According to ML-r2SCAN+rVV10, LuMg2N2 (P-3m1, trigonal) has an E_form of -1.20 eV/atom.